Values estimated by a neural network for possibly hypothetical materials:

B8H12F4N4S2Zn (P-1) / ML-r2SCAN+rVV10 shifted to the HSE06 gap / double refraction at long wavelengths: 0.133
Sr$_{5}$Ge$_{2}$N$_{6}$ (C2/c) / ML-r2SCAN / predicted volume deformation potential of the minimum direct band gap: -4.30 eV
K$_{8}$CaV$_{8}$Cd$_{7}$O$_{32}$ (R3) / ML-r2SCAN / effective electron mass in the c direction: 5.2 m_e
Sr$_{6}$Ti$_{12}$Zn$_{4}$Ag$_{9}$Pd$_{3}$ (P2) / ML-r2SCAN / absorption cross section per particle volume (C$_{abs}$/V) for a small sphere immersed in water, 400 to 700 nm: 21.9 μm²/μm³
Mg3ZrAg2 (P4/mmm) / ML-r2SCAN / ρ × λ (best axis): 12.9 ×10⁻¹⁶ Ω m²
Hg$_{13}$H$_{8}$CuN$_{7}$S (P2$_{1}$/m) / ML-r2SCAN + SOC / SOC-induced spin-splitting parameter α (conduction band): 0.0000 eV Å
Rh(111) on MoN(10−11) (δ-MoN structure) / ML-r2SCAN+rVV10 / interfacial distance: 1.93 Å
RaMgCrF$_{7}$ (P2$_{1}$/c) / ML-r2SCAN+U / J$_{s}$: 0.263 T
LaLuO$_{3}$(100) (Pnma) deposited on Te$_{3}$SeO$_{8}$(001) (P$\bar{1}$) / ML-r2SCAN+rVV10 with HSE06 band edges / conduction band step from Te$_{3}$SeO$_{8}$ to LaLuO$_{3}$: 2.53 eV
LiRhUZr$_{3}$ (Cmcm) / ML-r2SCAN / atomisation energy per atom: 5.25 eV/atom
CaBiO$_{2}$F (P2$_{1}$/m) / ML-r2SCAN / zero-point vibrational energy: 49.5 meV/atom
CdMnO2I (I-4) / ML-r2SCAN+U / F$_{vib}$(200 K): 23.7 meV/atom